Formula & Symmetry & Case & Theory & Remark & Result \\
\hline
amorphous 77.3HfO2–22.7Y2O3 (mol%) & - & - & ML-r2SCAN with HSE06's shift & a learned potential made the glass; this method failed a lab check & predicted Tauc bandgap Eg 5.49 eV \\
monoclinic MgAs2O4 & C2, No. 5 & - & ML-r2SCAN and r2SCAN+rVV10 & - & εs 7.0 \\
tetragonal CdAg2SiSe4 & I-42m, No. 121 & N substituting for Se & an ML model of the study of a defect (r2SCAN, against HSE06's band edges, with one trapped carrier's self-interaction removed) & further charges may be stable & ΔHf of the defect at EF = E_VBM + Eg/2 in its most favorable growth limit 2.88 eV \\
monoclinic B3AlN4 & Pm, No. 6 & Al antisite on the B site, in the growth that favours it most & ML-r2SCAN with HSE06 band edges & further charges may be stable & defect formation energy E^f for a mid-gap Fermi level 0.69 eV \\
NbO on top of AlN (000-1) & - & - & ML-r2SCAN with HSE06 band edges & this method failed a lab check & electron barrier height 2.05 eV \\
tetragonal ZnCd7Ba16Mg8S32 & I-42m, No. 121 & - & ML-HSEsol & - & enthalpy of formation -1.76 eV atom⁻¹ \\
orthorhombic Li2SiSe2S & Cmc2_1, No. 36 & P substituting for Si & ML-HSE06 & further charges may be stable & E(0/-1) - E_VBM 2.04 eV \\
rhombohedral HfAl2Se5 & R3m, No. 160 & interstitial Se & ML-r2SCAN with HSE06 band edges & further charges may be stable & E(+1/0) - E_VBM 0.42 eV \\
tetragonal VBO4 & I4_1/a, No. 88 & - & ML-HSE06 & - & predicted Eg 3.16 eV \\
Ag (110) on top of LiC (101) & - & - & ML-r2SCAN+rVV10 & this method failed a lab check & W_sep 0.68 J/m2 \\
junction between GaAsSb (Sb fraction 0.5625) and Al0.4375Ga0.5625As0.25Sb0.75, (110) orientation, at the in-plane lattice constant of InAs & - & - & ML-HSE06 with spin–orbit coupling & this method failed a lab check & conduction band offset (Al0.4375Ga0.5625As0.25Sb0.75 relative to GaAs0.4375Sb0.5625) 0.65 eV \\
monoclinic Bi2TeSe5 & P2_1/m, No. 11 & As substituting for Se, in the growth that favours it most & ML-r2SCAN+rVV10 with HSE06 band edges & further charges may be stable & defect formation energy E^f for a mid-gap Fermi level 0.79 eV \\
rhombohedral AlOF & R-3m, No. 166 & - & ML-r2SCAN+rVV10 & - & enthalpy of formation -3.50 eV atom⁻¹ \\
hexagonal Ti & P6/mmm, No. 191 & copper dissolved at low concentration & ML-r²SCAN & - & E_sol relative to the pure solute element 0.43 eV \\
a-Si0.68Li0.32O0.808N0.475 & - & - & ML-r²SCAN & a learned potential made the glass & energy of formation (E_form) -2.13 eV atom⁻¹ \\
Sr2BN2H & Pnma & Sr migration by the vacancy mechanism, charge: 1, path: the easiest & ML-HSE06 on a learned potential's paths & - & activation barrier for hopping 1.16 eV \\